crystal & functional & remark & work of separation [J/m²] \\
\hline
spinel ZnCr₂O₄(110) on a rhombohedral RbNdO₂(0001) substrate & ML-r²SCAN+rVV10 & this method failed a lab check & 0.58 \\
Fm-3m NiSi2(111) on P-6m2 WC(10-10) & ML-r²SCAN+rVV10 & this method failed a lab check & 3.05 \\
cubic LaAlO₃(110) on an orthorhombic SrH₂(100) substrate & ML-r²SCAN+rVV10 & this method failed a lab check & 1.74 \\
cubic RbI(110) on a monoclinic SrSiO₃(11-1) substrate & ML-r²SCAN+rVV10 & this method failed a lab check & 0.49 \\
body-centered cubic Nb(110) on a body-centered cubic Mo(111) substrate & ML-r²SCAN+rVV10 & this method failed a lab check & 4.58 \\
pyroxene-type BiGaO₃(001) on a cubic Si(100) substrate, coincidence cell 2 & ML-r²SCAN+rVV10 & this method failed a lab check & 1.76 \\
cubic Fe(100) on a rhombohedral Y₆WO₁₂(10-11) substrate, coincidence cell 2 & ML-r²SCAN+rVV10 & this method failed a lab check & 1.56 \\
Fm-3m YP(100) on P-6m2 NbN(10-10) & ML-r²SCAN+rVV10 & this method failed a lab check & 1.05 \\
hexagonal Ti(10-10) on a cubic BN(110) substrate & ML-r²SCAN+rVV10 & this method failed a lab check & 3.34 \\
I41/amd ScPO4(100) on I-42d ZnGeP2(100) & ML-r²SCAN+rVV10 & this method failed a lab check & 0.56 \\
tetragonal PrSF(001) on an orthorhombic YF₃(010) substrate & ML-r²SCAN+rVV10 & this method failed a lab check & 0.67 \\
orthorhombic MoO₃(100) on a scheelite-type CaWO₄(112) substrate & ML-r²SCAN+rVV10 & this method failed a lab check & 0.36 \\
cubic NbN(100) on a tetragonal SnO₂(110) substrate & ML-r²SCAN+rVV10 & this method failed a lab check & 2.08 \\
yellow TlI(001) on a tetragonal CuGaSe₂(110) substrate & ML-r²SCAN+rVV10 & this method failed a lab check & 0.38 \\
double perovskite Ca₃WO₆(010) on an orthorhombic MoO₃(100) substrate & ML-r²SCAN+rVV10 & this method failed a lab check & 0.50 \\
hexagonal NbN(10-11) on a monoclinic Pb₂O₃(10-1) substrate & ML-r²SCAN+rVV10 & this method failed a lab check & 4.68 \\